Estimates for ideal, clean interfaces

compound  functional  remark  ideal work of separation [J m-2]
LaRh(010) (Cmcm)/LaOCl(001) (P4/nmm) stack  surrogate r²SCAN+rVV10  this method failed a lab check: work of separation  0.63
HoTl(100) (Pm-3m)/TbHg(100) (Pm-3m) stack  surrogate r²SCAN+rVV10  -  3.31
Pnnm CrB4(001) on R-3m CaCN2(01-12)  surrogate r²SCAN+rVV10  this method failed a lab check: work of separation  1.24
Sc5Ge3(0001) (P63/mcm)/Co2B(101) (I4/mcm) stack  surrogate r²SCAN+rVV10  -  3.39
PtSb(10-10) (P63/mmc)/Ni3Se2(10-11) (R32) stack  surrogate r²SCAN+rVV10  -  0.98
Pm-3m FeNi3(111) on R-3m Bi2Se3(0001)  surrogate r²SCAN+rVV10  this method failed a lab check: work of separation  1.22
NbIr(100) (P4/mmm)/Y4C5(100) (Pbam) stack  surrogate r²SCAN+rVV10  -  2.99
CuAl2(110) (I4/mcm)/MgAg(110) (Pm-3m) stack  surrogate r²SCAN+rVV10  -  1.98